# Predictions of a model fitted to DFT for possibly hypothetical materials (not simulated directly)

With ML-DFT-r2SCAN, we obtain for CaCo₂P₂ (space group I4/mmm, #139) a free-carrier plasma frequency of 4.24 eV.
With ML-DD-RSH-CAM, we obtain for an O(P) center in BaP₈ (space group P-1, #2) (remark: further charges may be stable) an E(0/−1) - E_VBM of 0.78 eV.
With ML-r2SCAN+rVV10 with HSE06 band edges, we obtain for SrBi₂Ta₂O₉(100) [Cmc2₁]/BN(100) [F-43m] a band offset VBM(SrBi₂Ta₂O₉) − VBM(BN) of -0.92 eV.
Calculations on α-cristobalite-structured SiO₂(101) covered by Ca(001) with ML-r2SCAN+rVV10 with HSE06 band edges yield a φBn of 1.95 eV.
Calculations on the Al₃Ga₅O₁₂ (100) surface (space group P1, #1) with ML-BEEF-vdW, on RPBE's structures yield an adsorption energy ΔE_H calculated with the BEEF-vdW functional of 1.10 eV.
With ML-DFT-r2SCAN, we obtain for the La₃Pt₂P₄ (001) surface (space group C2/m, #12) a specific surface energy of 0.96 J/m^2.
Calculations on amorphous Si65Co35 oxide with ML-r2SCAN+rVV10 (remark: a learned potential made the glass) yield a mass density of 2.88 g/cm^3.
With ML-r2SCAN+rVV10, we obtain for amorphous Ge₀.₅₆Hf₀.₂₃Ag₀.₂₁ (remark: a learned potential made the glass) a formation energy of -0.06 eV per atom.